Calculated results with some random noise added

approximate HSE run on c-In2O3, Zr on the In site adjacent to C on the O site (remark: C_O–Zr_In(+2) has rearranged away from the named sites) finished: (0/2+) thermodynamic transition level above the valence band edge = 2.56 eV
approximate r²SCAN run on rutile GeO2, Cl_i migration, q = -1 (remark: In r2SCAN a form with the displaced host atom further from the guest, or the host further rearranged, lies up to 0.3 eV below the lowest compact form) finished: energy barrier for migration along [0 0 1] = 0.92 eV
approximate HSE run on zinc blende CSi, C vacancy adjacent to P on the Si site finished: (2+/3+) thermodynamic transition level above the valence band edge = 0.58 eV
approximate HSE run on CuAu-I ordered InGaAs2 in P-4m2, Si on In's site next to Zn on Ga's site, an ordered alloy finished: complex binding energy (Fermi energy at the conduction band edge, isolated defects minus complex) = 0.25 eV